Estimates from a network trained on simulations for possibly hypothetical materials:

ML-r2SCAN meta-GGA run on Co6Zn5In in P2/m finished: absolute value of the spin polarization at E_F = 3 %
ML-r2SCAN meta-GGA run on NbAuZn2 in I4/m finished: E_form (SOC) = -0.2 eV/atom
ML-r2SCAN meta-GGA run on KMgGaF6 in Imma finished: E_form (SOC) = -3.3 eV/atom
ML-r2SCAN meta-GGA run on CaMg4Ga3 in P4/mmm finished: Im ε_inter at ħω = 0.5 eV = 50
ML-HSE06 hybrid DFT run on NaBiZnO4 in Imma finished: estimated electronic band gap E_g with SOC included = 2.0 eV
ML-r2SCAN+rVV10 run on Fe2TaSe6 in C2/m finished: average interband ε₂ between 800 and 2500 nm = 16
ML-r2SCAN+U run on FrRbCu3IrF12 in Cc finished: atomic volume = 15 Å^3/atom
ML-r2SCAN+U run on Sc2ZnMnO6 in P21/c, at 300 K finished: phonon frequency at which cumulative κ_lat reaches 50% of the total = 76 cm⁻¹
ML-r2SCAN meta-GGA run on Hf4YPt3 in I4/mmm finished: elastic tensor component C33 = 196 GPa
ML-HSE06 hybrid DFT run on SeSn2(BO3)2 in C2/m finished: estimated electronic band gap E_g with SOC included = 2.5 eV
ML-r2SCAN+rVV10 with HSE06 band edges run on cubic LiCl(100) on top of cubic TiNiSn(100) finished: conduction band step from TiNiSn to LiCl = 3.0 eV
ML-r2SCAN meta-GGA run on Na2HgSiSe3S in Cm finished: density ρ = 4.4 g/cm^3
ML-r2SCAN meta-GGA run on LaHfAlRu3 in P4/nmm finished: volume scaling exponent of the magnetic moment = 4.6
ML-r2SCAN+rVV10 run on BaVSbO in P6_3mc finished: estimated electronic band gap E_g with SOC included = 0.2 eV
ML-r2SCAN meta-GGA run on Pd5RhCu2 in Pbam finished: Im ε_inter at ħω = 1 eV = 53
ML-r2SCAN meta-GGA run on BaCaPtO3 in C2/m finished: α_el = 13 Å³ per formula unit